Neural-network predictions for real and hypothetical materials (not first-principles results):

ML-r²SCAN gives EuHg2PbPd2Y2 (space group Pnnm, #58) an ε″ (interband, 3 eV) of 10.9.
ML-r²SCAN gives CeMnSi8SnRu2 (space group Pm-3m) an ε″ (interband, 3 eV) of 21.9.
ML-r²SCAN predicts that Be39Ga5La4Zn2 (space group R-3m, #166) has an ε″ (interband, 3 eV) of 16.1.
ML-r²SCAN predicts that Ca2Si5Sr2Zn3 (space group P-6m2, #187) has an ε″ (interband, 3 eV) of 12.5.
ML-r²SCAN gives AsIn5Zn4 (space group C2/m, #12) an ε″ (interband, 3 eV) of 10.3.
ML-r²SCAN gives Ga3IrSr2 (space group R32, #155) an ε″ (interband, 3 eV) of 10.6.
ML-r²SCAN gives CdGe2Mg (space group Pnma, #62) an ε″ (interband, 3 eV) of 22.1.
ML-r²SCAN predicts that Fe5Mg6Pr3W10 (space group P2, #3) has an ε″ (interband, 3 eV) of 18.2.